## RaBi2CoO5 in I4/mcm, No. 140
ML-r2SCAN+U results
band-gap shift per unit pressure: -34 meV/GPa

## C18H12N2S2 in Pm
ML-r2SCAN+rVV10 results
band-gap shift per unit pressure: -111 meV/GPa

## KAlS3O6Cl4 in Pnma
ML-r2SCAN+rVV10 results
band-gap shift per unit pressure: -17 meV/GPa